Calculated results with some random noise added

compound & space group & system & theory & remark & result \\
\hline
diamond cubic Si & Fd-3m & interstitial C next to interstitial O & approximate HSE & - & E$_{bind}$ (energy released on pairing) for neutral pair from neutral constituents 1.25 eV \\
α-quartz silica & - & C$_\text{O}$–Sn$_\text{Si}$ & approximate HSE & C_O–Sn_Si(+2) may not be converged; the host may rearrange around C_O–Sn_Si(+2) & (2+/0) thermodynamic transition level above the valence band edge 3.43 eV \\
antiferrodistortive strontium titanate & - & Na$_\text{Sr}$–V$_\text{Sr}$ & approximate HSE & sensitive to the host's soft mode; the perfect host can distort, which the reference lacks; the host may rearrange around Na_Sr–v_Sr(0) & (0/3−) thermodynamic transition level above the valence band edge 0.41 eV \\
cubic diamond (carbon) & - & Al$_\text{C}$–Mg$_\text{C}$ & approximate HSE & - & (+/0) thermodynamic transition level above the valence band edge 1.05 eV \\
GaP & F-43m & Se migration by the vacancy mechanism, zinc-blende, on P's site, paired with a vacancy of P, charge -2 & approximate HSE & - & barrier to long-range migration in three dimensions 3.27 eV \\
beta-Ga2O3 & C2/m & Sn on Ga's site next to Ti on Ga's site & approximate HSE & - & E$_{bind}$ (energy released on pairing) for neutral pair from neutral constituents 0.27 eV \\
wurtzite GaN & P63mc & B on Ga's site next to a vacancy of Ga & approximate HSE & B_Ga–v_Ga can rearrange into a lower defect & (−/2−) thermodynamic transition level above the valence band edge 2.1 eV \\
Si3N4 & P63/m & K migration by the interstitial mechanism, β-phase, charge +1 & approximate r²SCAN & - & ΔE$_m$ ([0 0 1] direction) 0.17 eV \\
orthorhombic yttrium fluoride & - & interstitial Zr (Zr$_\text{i}$) diffusion, q = +2, unpaired electrons: 2 & approximate r²SCAN & If the spin changes on the way, to 0 unpaired electrons, the barrier in r2SCAN could be as low as 1.15 eV, or lower if opposite spins part; If the spin changes on the way, to 0 unpaired electrons, the barrier in HSE06 could be as low as 1.09 eV, or lower if opposite spins part & ΔE$_m$ ([0 1 0] direction) 1.57 eV \\
zinc-blende gallium arsenide & - & interstitial Ru (Ru$_\text{i}$) diffusion, q = +2 & approximate HSE & At the highest saddle the closed shell isn't the lowest electronic state; If the spin changes on the way, to 2 unpaired electrons, the barrier in r2SCAN in the smaller cell could be as low as 1.29 eV; If the spin changes on the way, to 4 unpaired electrons, the barrier in r2SCAN in the smaller cell could be as low as 1.36 eV & barrier to long-range migration in three dimensions 1.96 eV \\
zinc-blende SiGe & F-43m & Sn on Ge's site next to a vacancy of Ge, an ordered alloy & approximate HSE & Sn_Ge–v_Ge(-1) can rearrange into a lower defect; Sn_Ge(0) can rearrange into a lower defect; v_Ge(-1) can rearrange into a lower defect & E$_{bind}$ (energy released on pairing) for Sn$_\text{Ge}^{0}$ + V$_\text{Ge}^{-}$ → (Sn$_\text{Ge}$-V$_\text{Ge}$)$^{-}$ 0.5 eV \\
4H-SiC & P63mc & Si on C's site next to interstitial H & approximate HSE & - & E$_{bind}$ (energy released on pairing) for Si$_\text{C}^{0}$ + H$_\text{i}^{+}$ → (Si$_\text{C}$-H$_\text{i}$)$^{+}$ 0.85 eV \\
diamond-cubic germanium & - & interstitial Co (Co$_\text{i}$) diffusion, q = +1, unpaired electrons: 2 & approximate HSE & The search reached its limit of time before it had tried every likely hop, so a lower path is likelier than usual & barrier to long-range migration in three dimensions 0.13 eV \\
monoclinic hafnium oxide & No. 14 & Ca$_\text{Hf}$–F$_\text{O}$ & approximate HSE & at or just beyond a band edge in HSE06 & (−/2−) thermodynamic transition level above the valence band edge 5.72 eV \\
zincite (zinc oxide) & - & Ga$_\text{Zn}$–Si$_\text{Zn}$ & approximate HSE & - & E$_{bind}$ (energy released on pairing) for neutral pair from neutral constituents -0.65 eV \\
wurtzite aluminum nitride & - & Hf$_\text{Al}$–Si$_\text{Al}$ & approximate HSE & - & (+/0) thermodynamic transition level below the conduction band edge 0.99 eV \\
HfZrO$_4$ (HZO) & No. 7 & Ta$_\text{Hf}$–V$_\text{O}$, ordered alloy & approximate HSE & - & E$_{bind}$ (energy released on pairing) for neutral pair from neutral constituents 0.9 eV \\
hafnon (hafnium silicate) & - & V$_\text{O}$–V$_\text{Si}$ & approximate HSE & v_O–v_Si can rearrange into a lower defect & (2−/3−) thermodynamic transition level above the valence band edge 6.14 eV \\
C-type yttrium oxide & - & Al$_\text{Y}$–Si$_\text{Y}$ & approximate HSE & some electrons of Al_Y–Si_Y(-2) may be the host's own & E$_{bind}$ (energy released on pairing) for Al$_\text{Y}^{-}$ + Si$_\text{Y}^{-}$ → (Al$_\text{Y}$-Si$_\text{Y}$)$^{2-}$ 0.57 eV \\
2H-WS2 & P63/mmc & N on S's site next to Nb on W's site & approximate HSE & - & (−/2−) thermodynamic transition level above the valence band edge 0.46 eV \\
monoclinic zirconia & No. 14 & Al$_\text{Zr}$–H$_\text{i}$ & approximate HSE & - & (+/0) thermodynamic transition level below the conduction band edge 5.07 eV \\
anatase (titanium dioxide) & - & Y$_\text{Ti}$–Y$_\text{Ti}$ & approximate HSE & the host may rearrange around Y_Ti–Y_Ti(+1) & (+/0) thermodynamic transition level below the conduction band edge 3.26 eV \\
BN & F-43m & C on B's site next to S on N's site & approximate HSE & C_B–S_N(0) can rearrange into a lower defect; C_B–S_N(-2) can rearrange into a lower defect; C_B–S_N(-2) has rearranged away from the named sites; C_B–S_N can rearrange into a lower defect & (0/2−) thermodynamic transition level above the valence band edge 5.54 eV \\
zircon-type ZrSiO$_4$ & - & migration of the S$_\text{O}$–V$_\text{O}$ pair, q = 0 & approximate r²SCAN & At the highest saddle the closed shell isn't the lowest electronic state & barrier to long-range migration in three dimensions 4.04 eV \\
rock-salt magnesium oxide & - & migration of the F$_\text{O}$–V$_\text{O}$ pair, q = +1 & approximate r²SCAN & At the highest saddle the closed shell isn't the lowest electronic state & barrier to long-range migration in three dimensions 4.08 eV \\
α-alumina & - & N$_\text{O}$ defect & approximate HSE & - & (2+/+) thermodynamic transition level below the conduction band edge 7.25 eV \\
zinc-blende CdTe & F-43m & vacancy of Cd next to a vacancy of Cd & approximate HSE & v_Cd–v_Cd can rearrange into a lower defect & (2−/3−) thermodynamic transition level below the conduction band edge 0.05 eV \\
bixbyite indium oxide & No. 206 & Ge$_\text{In}$–Zr$_\text{In}$ & approximate HSE & - & E$_{bind}$ (energy released on pairing) for neutral pair from neutral constituents -0.06 eV \\
InGaZnO$_4$ (IGZO) & No. 10 & Sn$_\text{Ga}$–V$_\text{Ga}$, ordered alloy & approximate HSE & the host may rearrange around Sn_Ga–v_Ga(+1); the host may rearrange around v_Ga(0); v_Ga can rearrange into a lower defect & E$_{bind}$ (energy released on pairing) for Sn$_\text{Ga}^{+}$ + V$_\text{Ga}^{0}$ → (Sn$_\text{Ga}$-V$_\text{Ga}$)$^{+}$ 0.18 eV \\
bcc tungsten & - & migration of the Al$_\text{W}$–V$_\text{W}$ pair & approximate r²SCAN & - & barrier to long-range migration in three dimensions 2.38 eV \\
orthorhombic nickel monosilicide & - & migration of the Nb$_\text{Ni}$–V$_\text{Ni}$ pair & approximate r²SCAN & - & ΔE$_m$ ([0 1 0] direction) 1.81 eV \\
fluorite-type calcium fluoride & - & interstitial Pt (Pt$_\text{i}$) diffusion, q = +2 & approximate HSE & - & barrier to long-range migration in three dimensions 1.84 eV \\